Surrogate-model predictions

* cuprite Cu2O, Sc occupying one Cu site with the F_O substitutional defect as its nearest neighbour: estimated HSE06 (remark: shallow levels aren't counted) +1/0 ionization level above the VBM 1.67 eV
* wurtzite AlN, vacancy of Al next to interstitial N: ML-predicted HSE06 (remark: shallow levels aren't counted) thermodynamic 0/-1 level above the valence band 2.89 eV
* bixbyite In2O3, -2 state of W on In moving with a neighbouring V_In: ML-estimated r2SCAN activation energy for migration 3.08 eV
* quartz-type GeO2, Si substituting for Ge with Mg on the Ge sublattice as its nearest neighbour: ML-estimated HSE06 binding energy with pair and constituents neutral 0.46 eV
* HfO2 (space group Pca21), Ni migration by the interstitial mechanism, polar orthorhombic, charge +3: ML-estimated r2SCAN migration enthalpy 2.61 eV
* zinc-blende ZnSe (space group F-43m), Ba_Zn substitutional defect in the first coordination shell of one C atom in an interstitial position: ML-estimated HSE06 pair binding energy (Ba_Zn(0) + C_i(-1) → Ba_Zn–C_i(-1)) 0.26 eV
* InGaZnO4 (space group P2/m), nearest-neighbor pair of Ca in place of one In atom and Al at a Zn site, an ordered alloy: ML-estimated HSE06 energy lowering upon pairing, Al_Zn(+1) + Ca_In(0) → Al_Zn–Ca_In(+1) 0.07 eV
* SiC, Y_Si–V_Si pair, q = +3, 3C: ML-estimated r2SCAN long-range migration barrier 5.56 eV
* HfZrO4 (space group Pc), In substituting for Hf adjacent to an interstitial F atom, an ordered alloy: ML-predicted HSE06 stabilization energy of the pair in In_Hf(-1) + F_i(0) → In_Hf–F_i(-1) 0.26 eV
* diamond cubic Si (space group Fd-3m), Fe_i-Fe_i pair: ML-HSE06 (remark: shallow levels aren't counted) depth of the +1/0 level below the CBM 0.41 eV
* CoSi2 (space group Fm-3m), vacancy-mediated Pd diffusion, fluorite-type, on Si's site, paired with a vacancy of Si: estimated r2SCAN long-range migration barrier 1.83 eV
* α-Al2O3, F on O's site next to interstitial O: ML-predicted HSE06 binding energy of the pair in charge state +1 0.27 eV
* Y2O3 (space group Ia-3), titanium hopping via vacancies, bixbyite, on Y's site, paired with a vacancy of Y, charge -3: surrogate HSE06 diffusion barrier 2.64 eV
* MgO (space group Fm-3m), migration of interstitial silver, rock-salt, charge +2: estimated r2SCAN rate-limiting migration barrier 0.92 eV
* tetragonal SrTiO3, Cu on the Sr sublattice as a nearest neighbour of Cr at an interstitial site: estimated HSE06 (remark: shallow levels aren't counted) transition level for +1/0 relative to the VBM 2.14 eV
* ZrSiO4, diffusing Sb interstitials [-1], zircon-type: ML-HSE06 energy barrier for diffusion (excluding formation) 0.54 eV
* 3C-GaP, Be_Ga-Nb_Ga complex: ML-HSE06 binding energy (Fermi level at mid-gap) 0.37 eV
* litharge-type SnO, interstitial In atom with charge +1: ML-estimated r2SCAN kinetic barrier to long-range diffusion 0.74 eV
* C (space group Fd-3m), complex of boron replacing a carbon atom and a Cl_C substitution: ML-HSE06 (remark: shallow levels aren't counted) E(+2/+1) − E_VBM 1.88 eV
* wurtzite GaN (space group P63mc), P_Ga substitution paired with a C atom at an interstitial site: estimated HSE06 (remark: shallow levels aren't counted) +1/0 level, VBM-referenced 2.39 eV
* ZnS (space group F-43m), interstitial Sn atoms with charge +2, zinc-blende: ML-r2SCAN energy barrier for diffusion (excluding formation) 1.07 eV
* zinc-blende InP, As_In-Si_In complex: ML-predicted HSE06 (remark: shallow levels aren't counted) +3/+2 thermodynamic level below the CBM 1.04 eV
* rutile SnO2 (space group P42/mnm), nearest-neighbour configuration of Ta occupying one Sn site and substitutional Ta on the Sn site: estimated HSE06 neutral binding energy -0.21 eV
* zinc-blende BN, Na-on-B substitution in the first coordination shell of a single K atom replacing B: estimated HSE06 binding energy for all-neutral constituents 3.24 eV